| Compound | Space group | Method | Single-crystal elastic constant C66 [GPa] |
|---|---|---|---|
| Sc₄TeSe₂ | Cmcm | ML-r2SCAN meta-GGA | 58.3 |
| NpCs₃O₂Br₄ | C2/c | ML-r²SCAN+rVV10 | 6.5 |
| BaFe9Si4 | I4/mcm | ML-r2SCAN meta-GGA | 64.4 |
| Ba2Au2ZnAg3 | Cm | ML-r2SCAN meta-GGA | 15.9 |
| SrInNiBiP₂Pd | Pm | ML-r2SCAN meta-GGA | 31.4 |
| ordered Ca₀.₂Sr₀.₈Al | P4/mmm | ML-r2SCAN meta-GGA | 39.4 |
| Nb₅TiGeSb | Pmm2 | ML-r2SCAN meta-GGA | 57.1 |
| Y4NiZr8 | Pmm2 | ML-r2SCAN meta-GGA | 35.8 |
| Ti2PtIn | P4/mmm | ML-r2SCAN meta-GGA | 73.1 |
| Li4NbN3 | Ibca | ML-r2SCAN meta-GGA | 69.1 |
| CdSiSbP | I2₁2₁2₁ | ML-r²SCAN+rVV10 | 39.7 |
| Ge₃WN₄ | P1̄ | ML-r2SCAN meta-GGA | 75.9 |
| Au₃AgCo₄La₂ | P4̄m2 | ML-r2SCAN meta-GGA | 32.8 |
| La₃Ca₂C₂ | Cmm2 | ML-r2SCAN meta-GGA | 13.8 |
| Ru₄LaSrC₄ | Fddd | ML-r2SCAN meta-GGA | 81.9 |
| La13Gd3O24 | C2 | ML-r2SCAN meta-GGA | 47.5 |
| Cs2H8C3N14O4 | Cm | ML-r²SCAN+rVV10 | 8.1 |
| In₃RuSc₄ | I4/mcm | ML-r2SCAN meta-GGA | 45.6 |
| Ge2CaPt3Sb4 | P-4m2 | ML-r²SCAN+rVV10 | 31.3 |
| AgAsSe₃ | Pca2₁ | ML-r²SCAN+rVV10 and r²SCAN | 7.9 |
| Pt5Ag4Au | P4/mmm | ML-r2SCAN meta-GGA | 36.1 |
| Ni₂HfBaO₅ | P2₁/c | ML-r²SCAN+U | 50.7 |
| Zn₂Ir₂Ca | P4/nmm | ML-r2SCAN meta-GGA | 40.5 |
| Mo₂W₂V | C2/m | ML-r2SCAN meta-GGA | 116.5 |